TiTaFe [#69]
functional: ML-DFT (r2SCAN)
product of resistivity and electron mean free path along the most favourable axis: 12 ×10⁻¹⁶ Ω m²